Machine-learning estimates, not calculations

* ferroelectric orthorhombic HfO<sub>2</sub>, defect pair of a vanadium interstitial defect and a substitutional yttrium impurity at the hafnium site: ML-HSE06 binding energy of the complex (positive means attraction) for (Y<sub>Hf</sub>-vanadium<sub>i</sub>)<sup>+3</sup> from Y<sub>Hf</sub><sup>0</sup> + vanadium<sub>i</sub><sup>+3</sup> 0.37 eV
* SiGe, ordered as zinc blende (the real alloy is random), In on the Si site paired with substitutional Zn on the Si sublattice: ML-predicted HSE06 energy lowering upon pairing, In_Si(-1) + Zn_Si(-1) → In_Si–Zn_Si(-2) -0.18 eV